Properties predicted by machine learning.

- Bi2MoO5 (Pc), (11-2) surface: ML-r²SCAN surface energy γ 0.64 J/m2
- BaMg2P2(10-11) on a RuSi(100) substrate: ML-r2SCAN+rVV10 (remark: this method failed a lab check) work of separation 1.80 J/m2